| crystal | theory | remark | result |
|---|---|---|---|
| Mo host with Zr solute at T = 850 K | ML-r²SCAN | - | free energy of segregation to grain boundaries -0.59 eV |
| BeTa in contact with a-HfO$_{2}$ | ML-r²SCAN | a learned potential made the glass | unrelaxed work of separation 3.32 J/m² |